Values estimated by a neural network for real and hypothetical materials:

Formula; Space group; Method; Result
orthorhombic As3Ni4Sn; Imm2; ML-r2SCAN+rVV10, from the Fermi surface; mean plasma frequency 4.8 eV
tetragonal FeRhTi6; I4/mmm; ML-r2SCAN meta-GGA; plasma frequency 3.2 eV
orthorhombic In6Sc5Y; Immm; ML-r2SCAN meta-GGA; plasma frequency 3.3 eV
cubic BiGe6Sb3Ti4; Ia-3; ML-r2SCAN meta-GGA; plasma frequency 2.5 eV
monoclinic Au4La2Zr3; P21/c; ML-r2SCAN meta-GGA; plasma frequency 2.0 eV
orthorhombic CoMnSn; Pmmn; ML-r2SCAN meta-GGA; plasma frequency 3.0 eV
tetragonal CoFe2Hf3; P4/mmm; ML-r2SCAN meta-GGA; plasma frequency 3.9 eV
orthorhombic CGaTa3; Cmcm; ML-r2SCAN meta-GGA; plasma frequency 3.5 eV
Ti3Nb3Al3Zn2Ge4W3; P1; ML-r2SCAN meta-GGA; plasma frequency 2.2 eV
monoclinic Al2Pd9V; C2; ML-r2SCAN meta-GGA; plasma frequency 2.8 eV
Y3Cu2Li4; C2/m; ML-r2SCAN meta-GGA; plasma frequency 3.3 eV
tetragonal Ca4CuPd6Si8Ti; P-4m2; ML-r2SCAN meta-GGA; plasma frequency 4.1 eV
tetragonal LaRuSrY2; P4/mmm; ML-r2SCAN meta-GGA; plasma frequency 2.8 eV
hexagonal B14Ni13Sc3Tm2; P63/mcm; ML-r2SCAN meta-GGA; plasma frequency 2.5 eV
Fe8C3SSe4; P6/mmm; ML-r2SCAN meta-GGA; plasma frequency 1.3 eV
tetragonal CGeNi5; P4/mmm; ML-r2SCAN meta-GGA; plasma frequency 2.7 eV
Ta2AuSi; R-3m; ML-r2SCAN meta-GGA; plasma frequency 4.8 eV
tetragonal Ca8Cr3CuO24Re4; P4/nmm; ML-r2SCAN+U; plasma frequency 1.3 eV
TaCoNi2; P4/mmm; ML-r2SCAN meta-GGA; plasma frequency 2.7 eV
orthorhombic CoPd3S6Se2; P212121; ML-r2SCAN meta-GGA; plasma frequency 1.5 eV
tetragonal BInPt2Rh; P4/mmm; ML-r2SCAN meta-GGA; plasma frequency 3.9 eV
BaNiPu2N4; Pbam; ML-r2SCAN meta-GGA; plasma frequency 1.0 eV
tetragonal In4IrRh5; P4/mmm; ML-r2SCAN meta-GGA; plasma frequency 3.6 eV
hexagonal Ag2Ba6Ca6N3P; P63mc; ML-r2SCAN+rVV10; plasma frequency 1.3 eV
SrCa3La2Y2Te8; P63/mmc; ML-r2SCAN+rVV10; plasma frequency 2.4 eV
LaCr3Ni6As6; I-4m2; ML-r2SCAN meta-GGA; plasma frequency 1.9 eV
Mg3CrRe4Pd3Ru; Amm2; ML-r2SCAN meta-GGA; plasma frequency 2.8 eV
orthorhombic Ag4B3La2; Fmmm; ML-r2SCAN meta-GGA; plasma frequency 3.4 eV
cubic Ca2Ga3Si3Y2; F-43m; ML-r2SCAN meta-GGA; plasma frequency 2.9 eV
Mg3Ba; Pnma; ML-r2SCAN meta-GGA; plasma frequency 2.5 eV
monoclinic Au3CuZn; C2/m; ML-r2SCAN meta-GGA; plasma frequency 7.4 eV
Ta3TiPt4; P2/m; ML-r2SCAN meta-GGA; plasma frequency 5.0 eV